Calculated results with some random noise added

wurtzite GaN [P63mc], Ca on Ga's site next to Sn on Ga's site / approximate HSE06 / transition level below conduction band (+1/0) 3.07 eV
3C-SiC [F-43m], Al_Si–C_Si pair / approximate HSE06 / transition level below conduction band (0/-1) 1.4 eV
ZrSiO4 [I4_1/amd], Al_Si–F_O pair / approximate HSE06 / transition level below conduction band (+1/0) 5.92 eV
baddeleyite-type HfO2, N_O–Li_i pair / approximate HSE06 (remark: some electrons of N_O–Li_i(-2) may be the host's own) / transition level below conduction band (0/-2) -0.03 eV